Estimated by a model fitted to DFT

- m-HfO2, Mn-on-Hf substitution as a nearest neighbour of the S-on-O substitution: ML-estimated HSE06 (remark: shallow levels aren't counted) ε(+7/+5) − E_V 0.55 eV
- 4H-SiC (P6_3mc, hexagonal), pair made of beryllium substituting for silicon and vanadium substituting for silicon: ML-hybrid DFT (HSE06) (remark: shallow levels aren't counted) charge-state transition level (2-/3-) referenced to the VBM 3.12 eV
- cubic InP (F-43m), complex of Be on the In site and Mn on the In site: ML-HSE06 (remark: shallow levels aren't counted) ε(0/-1) above the valence band maximum 0.51 eV
- wurtzite ZnO, interstitial N paired with a Zn_i interstitial: estimated HSE06 (remark: shallow levels aren't counted) (+2/+1) level measured from the valence band maximum 0.39 eV